Estimated by a model fitted to DFT

When cubic CaSe(100) with a cubic Ca(110) overlayer is calculated with estimated r2SCAN+rVV10 (remark: this method failed a lab check: work of separation), the work of separation (WoS) is 0.5 J m-2.
When monoclinic Gd3BiO3(100) with a cubic Ir(100) overlayer is calculated with estimated r2SCAN+rVV10 (remark: this method failed a lab check: work of separation), the work of separation (WoS) is 3.3 J m-2.